Machine-learning estimates, not calculations

compound  theory  remark  work of separation [J/m²]
Pm-3m RuAl(100) on I-42d ZnGeP2(110)  ML-estimated r2SCAN+rVV10  this method failed a lab check: work of separation  4.52
Pb(001) on Nb2O5(110) (B-type pentoxide structure)  ML-estimated r2SCAN+rVV10  this method failed a lab check: a work of adhesion's change between two substrates  0.54
Pm-3m AuZn(110) on I-43m Pd16S7(110)  ML-estimated r2SCAN+rVV10  -  2.67
film of Pt(111) (Fm-3m) on BaNbO3(111) (Pm-3m)  ML-estimated r2SCAN+rVV10  -  4.28
P63/mmc La(0001) on Immm LiC(101)  ML-estimated r2SCAN+rVV10  this method failed a lab check: work of separation  1.27
film of NdPt2(100) (Fd-3m) on SnSe2(0001) (P-3m1)  ML-estimated r2SCAN+rVV10  this method failed a lab check: work of separation  1.97
film of Hf(0001) (P63/mmc) on AgAuF4(100) (I4/mcm)  ML-estimated r2SCAN+rVV10  this method failed a lab check: work of separation  7.09
I-42m V3S(110) on F-43m CdTe(110)  ML-estimated r2SCAN+rVV10  this method failed a lab check: work of separation  1.09